triclinic CuNi₂(AsO₄)₂ (P1̄) by ML-r2SCAN+U shifted to the HSE06 gap → efficiency of an ideal solar cell 0.5 μm thick by direct absorption 0.1 %
orthorhombic Mg₃BeS₄ (Pmn2₁) by ML-r2SCAN → largest longitudinal g 101 mV m/N
orthorhombic ErNiN (Pnma) by ML-r2SCAN → universal anisotropy index 0.280
triclinic FeN₂S₂ (P1̄) by ML-r2SCAN+rVV10 → hydrostatic bulk modulus 15 GPa
tetragonal InSc₂Zn (P4mm) by ML-r2SCAN → plasmonic quality −ε1/ε2 at 633 nm 0.07
PrMnNi4 (F-43m) by ML-r2SCAN (remark: 4f moments left out) → net magnetic moment 0.916 μB/atom
YC6N9 (Cmcm) by ML-r2SCAN → electron density of states mass 1.77 m_e
orthorhombic Ho₂MgNb₃Si₄ (Pmna) by ML-r2SCAN → lowest plasma frequency 1.62 eV